Estimates, from a fitted model

compound | ML-estimated electron affinity [eV]
cubic BaTe₀.₉₂O₀.₀₈ [No. 225] = 2.3
CuCOBr₀.₀₄N₀.₉₆I₀.₀₄ = 2.8
CsNa₂InSb₂ = 1.8
SnH5SCl3N2 [Amm2] = 3.8
Sr₀.₁Ca₀.₉Se = 2.4
H₇Ag₄C₂SBr = 3.3
CH₆NSiBr₃ = 2.4
Na₈SiSb₄ = 2.4
SnAs₂H₅CCl₃ = 3.4
cubic Pb₀.₀₄Sr₀.₉₆O [No. 225] = 0.29
AsCl₅ = 4.8